Estimated by a model fitted to DFT

Within surrogate HSE06, a Zr monovacancy next to Hf-site Sc in HfO4Zr [Pc] (an ordered alloy) is found to have a binding energy E_b ((Sc(Hf)-V(Zr))′′′ formed from Sc(Hf)′ + V(Zr)′′, isolated defects minus complex) of -0.01 eV.
Ga-site Lu next to Ga-site Al in GaInO4Zn [P2/m] (an ordered alloy) was studied in ML-HSE06, where its binding energy E_b ((Al(Ga)-Lu(Ga))× formed from Al(Ga)× + Lu(Ga)×, isolated defects minus complex) equals 0.05 eV.
Within ML-HSE06, a N interstitial next to Ga-site Sc in α-GaN is found to have a binding energy E_b ((Sc(Ga)-N(i))•• formed from Sc(Ga)× + N(i)••, isolated defects minus complex) of 0.28 eV.
Within estimated HSE06, an interstitial Na atom next to Mg-site Mn in MgO [Fm-3m] (remark: shallow levels aren't counted) is found to have an E(0/+) - E_VBM of 5.15 eV.
Within estimated HSE06, Cl on C's site next to Pt on C's site in 4H-SiC [P63mc] (remark: shallow levels aren't counted) is found to have an E(2+/3+) - E_VBM of 1.2 eV.
A Ge interstitial next to O-site Cl in argutite (GeO2) was studied in ML-predicted HSE06 (remark: shallow levels aren't counted), where its E(3+/5+) - E_VBM equals 1.87 eV.
Cu on Al's site next to a vacancy of O in theta-Al2O3 [C2/m] was studied in estimated HSE06, where its binding energy E_b ((Cu(Al)-V(O))• formed from Cu(Al)′ + V(O)••, isolated defects minus complex) equals 2.14 eV.
Within estimated HSE06, an interstitial Na atom next to Sc-site Ti in cubic O3Sc2 is found to have a binding energy E_b ((Ti(Sc)-Na(i))• formed from Ti(Sc)× + Na(i)•, isolated defects minus complex) of 0.27 eV.
Sn-site Sr next to Sn-site In in rutile O2Sn [P4_2/mnm] was studied in surrogate HSE06, where its binding energy E_b ((In(Sn)-Sr(Sn))• formed from In(Sn)× + Sr(Sn)•, isolated defects minus complex) equals 0.99 eV.
Within ML-HSE06, a monovacancy next to substitutional Au in C [Fd-3m] is found to have a binding energy E_b ((Au(C)-V(C))′′ formed from Au(C)′ + V(C)′, isolated defects minus complex) of 6.99 eV.
Si-site Nb next to O-site C in α-quartz O2Si was studied in estimated HSE06 (remark: shallow levels aren't counted), where its E_CBM - E(0/+) equals 4.95 eV.
An interstitial Cr atom next to Al-site C in zinc-blende AlAs was studied in estimated HSE06 (remark: shallow levels aren't counted), where its E(0/+) - E_VBM equals 1.2 eV.